ML estimates for materials that may not exist (not first-principles results).

ML-r2SCAN+rVV10 with HSE06 band edges gives N on Te's site in HgZn3Te4 (Pmn21) (remark: further charges may be stable) a trap level E_t − E_v (-1/0) of 0.0 eV. ML-DFT-r2SCAN predicts that AsON (Cmcm) has a predicted E_gap of 0.3 eV.